Calculated results with some random noise added

## InP, migration of the hydrogen interstitial, 1+ charge state
approximate r2SCAN meta-GGA results
migration barrier for 3D diffusion: 1.82 eV

## β-Ga2O3, migration of the vanadium interstitial, 3+ charge state, unpaired electrons: 2
approximate r2SCAN meta-GGA results
remark: In r2SCAN a form with the displaced host atom further from the guest, or the host further rearranged, lies up to 0.2 eV below the lowest compact form
E_mig along [0 0 1]: 0.74 eV

## rhombohedral YOF, migration of the silicon interstitial, 4+ charge state
approximate r2SCAN meta-GGA results
remark: In r2SCAN a form with the displaced host atom further from the guest, or the host further rearranged, lies up to 0.3 eV below the lowest compact form; In r2SCAN the search met a form with two or more host atoms on other elements' sites, 2.6 eV under the path's top; The r2SCAN search in 96 sites also met a path whose top is at only about 1.6 eV; The lowest form's or the saddle's largest moves, in the smaller cell and then in HSE06, add up to over 0.8 Å, so HSE06's value is less sure
E_m in the (0 0 1) plane: 1.99 eV

## Si [Fd-3m], Hf migration by the interstitial mechanism, diamond-cubic, charge +1, unpaired electrons: 3
approximate r2SCAN meta-GGA results
remark: If the spin changes on the way, to 1 unpaired electrons, the barrier in r2SCAN could be as low as 2.18 eV; If the spin changes on the way, to 1 unpaired electrons, the barrier in HSE06 could be as low as 2.21 eV
migration barrier for 3D diffusion: 2.29 eV